Source of all values: a machine-learned model estimating the named method's output, not calculations or measurements. Some random noise has been added.

With ML-estimated HSE06, the defect-pair binding energy for an adsorbed Cu atom and the Si-on-S substitution side by side in MoS2 monolayer (remark: all defects neutral) is 2.16 eV.
The ML-estimated HSE06 value of the neutral binding energy (referenced to the two isolated neutral defects, positive if pairing is favoured) for one vanadium atom adsorbed on the sheet next to Re substituting for Mo in MoSe2 monolayer is 1.7 eV.
Method: ML-estimated HSE06; property: binding energy (positive if they attract) (between neutral defects); structure: Sb on Hf's site next to interstitial Cl in HfSiO4 (I41/amd); value: 4.9 eV.
We report the ML-estimated HSE06 E$_{bind}$ (energy released on pairing) for neutral pair from neutral constituents for the complex formed by phosphorus-site bromine and the platinum interstitial ($\mathrm{Br_{P}}$–$\mathrm{Pt_{i}}$) in zinc-blende GaP as 0.74 eV.
With exchange and correlation described by ML-estimated HSE06, the binding energy for neutral defects (> 0 is attractive) for a vacancy of Al next to Y on Al's site in α-Al2O3 (R-3c) is 0.21 eV.
